Surrogate-model predictions

Al on Hf's site next to Ta on Zr's site in HfZrO4 in Pc (an ordered alloy) was studied in ML-estimated HSE06 hybrid DFT (remark: shallow levels aren't counted), where its (2+/+) double donor level above the valence band equals 0.4 eV.
Within ML-HSE06 hybrid DFT, a Be–Ga defect pair (Be$_{Zn}$–Ga$_{O}$) in ZnO (remark: shallow levels aren't counted) is found to have a (3+/+) transition level above the valence band of 1.09 eV.